Estimated by a model fitted to DFT

{"compound": "Co2Al9(101) (P2_1/c)/AlN(0001)A (P6_3mc) stack", "method": "estimated r²SCAN+rVV10", "remark": "this method failed a lab check: work of separation", "separation work [J/m²]": 3.83}
{"compound": "Cr5B3(001) (I4/mcm)/MgCu2(100) (Fd-3m) stack", "method": "estimated r²SCAN+rVV10", "separation work [J/m²]": 3.83}
{"compound": "CaO(100) (Fm-3m)/PbS(100) (Fm-3m) stack", "method": "estimated r²SCAN+rVV10", "separation work [J/m²]": 0.5}
{"compound": "Ti3O(10-10) (P-31c)/YMg(110) (Pm-3m) stack", "method": "estimated r²SCAN+rVV10", "separation work [J/m²]": 2.51}
{"compound": "ScB2(11-20) (P6/mmm)/ScB12(110) (Fm-3m) stack", "method": "estimated r²SCAN+rVV10", "separation work [J/m²]": 4.28}
{"compound": "LuVO4(100) (I4_1/amd)/HfO2(111) (Fm-3m) stack", "method": "estimated r²SCAN+rVV10", "separation work [J/m²]": 1.3}
{"compound": "C2 Ni5Ge3(110) on P-3m1 Rb2PtC2(10-10)", "method": "estimated r²SCAN+rVV10", "remark": "this method failed a lab check: work of separation", "separation work [J/m²]": 0.66}
{"compound": "Au(111) (Fm-3m)/Nb3Pt(111) (Pm-3n) stack", "method": "estimated r²SCAN+rVV10", "separation work [J/m²]": 3.61}
{"compound": "Rh2P(111) (Fm-3m)/Co2B(101) (I4/mcm) stack", "method": "estimated r²SCAN+rVV10", "separation work [J/m²]": 3.21}
{"compound": "Tb(0001) (P6_3/mmc)/Hf5Ge3(10-11) (P6_3/mcm) stack", "method": "estimated r²SCAN+rVV10", "separation work [J/m²]": 3.01}
{"compound": "Ir(100) (Fm-3m)/VFeSb(100) (F-43m) stack", "method": "estimated r²SCAN+rVV10", "remark": "this method failed a lab check: work of separation", "separation work [J/m²]": 4.28}
{"compound": "MoSi2(110) (I4/mmm)/BaTe3(100) (P-42_1m) stack", "method": "estimated r²SCAN+rVV10", "remark": "this method failed a lab check: work of separation", "separation work [J/m²]": 1.3}
{"compound": "W(110) (Im-3m)/Nb3Ge(100) (Pm-3n) stack", "method": "estimated r²SCAN+rVV10", "separation work [J/m²]": 4.64}
{"compound": "LaSeF(0001) (P6_3/mmc)/CuCrO2(1-102) (R-3m) stack", "method": "estimated r²SCAN+rVV10", "separation work [J/m²]": 0.93}
{"compound": "TlInS2(0001) (P6_3/mmc)/MgBr2(0001) (P-3m1) stack", "method": "estimated r²SCAN+rVV10", "separation work [J/m²]": 0.2}
{"compound": "Ti2C(100) (Fd-3m)/YGe3(010) (Cmcm) stack", "method": "estimated r²SCAN+rVV10", "separation work [J/m²]": 2.77}
{"compound": "SrSnO3(010) (Pnma)/BaZrO3(100) (Pm-3m) stack", "method": "estimated r²SCAN+rVV10", "separation work [J/m²]": 3.05}
{"compound": "BaPd(010) (Cmcm)/Th3N4(0001) (R-3m) stack", "method": "estimated r²SCAN+rVV10", "remark": "this method failed a lab check: work of separation", "separation work [J/m²]": 0.73}
{"compound": "Pm-3m ZrRu(110) on Fm-3m LiI(111)", "method": "estimated r²SCAN+rVV10", "remark": "this method failed a lab check: work of separation", "separation work [J/m²]": 0.93}
{"compound": "P63/mmc Be(0001) on Pnma FeB(110)", "method": "estimated r²SCAN+rVV10", "separation work [J/m²]": 3.63}
{"compound": "Fm-3m Pd(100) on Pm-3m ScF3(110)", "method": "estimated r²SCAN+rVV10", "remark": "this method failed a lab check: work of separation", "separation work [J/m²]": 0.52}
{"compound": "YSi(010) (Cmcm)/VN(100) (Fm-3m) stack", "method": "estimated r²SCAN+rVV10", "separation work [J/m²]": 1.87}
{"compound": "PdSi(011) (Pnma)/MnPd(110) (P4/mmm) stack", "method": "estimated r²SCAN+rVV10", "separation work [J/m²]": 2.85}
{"compound": "Ti5Si3(0001) (P6_3/mcm)/Bi4Se3(0001) (R-3m) stack", "method": "estimated r²SCAN+rVV10", "separation work [J/m²]": 2.62}